# A fitted model's guesses for known or invented materials

TcTaO4 (Pmc2_1), (010) surface; ML-PBEsol; surface energy per unit area 1.2 J m-2
GeSiTe3 (P-1), (11-1) surface; ML-RPBE; nitrogen adsorption energy calculated with the RPBE functional 1.2 eV